Learned estimates of DFT results for possibly hypothetical materials.

At the ML-HSE06 hybrid DFT level, RbEuP4O12 (P21/c, No. 14) shows an electronic polarizability α_e of 20.4 Å³ per formula unit. At the ML-r2SCAN meta-GGA level, YWN3 (C2/m, No. 12) shows an electronic polarizability α_e of 12.4 Å³ per formula unit. According to ML-r2SCAN meta-GGA, LiH3P2O7 (P1) has an electronic polarizability α_e of 9.7 Å³ per formula unit. According to ML-r²SCAN and r²SCAN+rVV10, Ba2BS6 (P21/c, No. 14) has an electronic polarizability α_e of 30.9 Å³ per formula unit.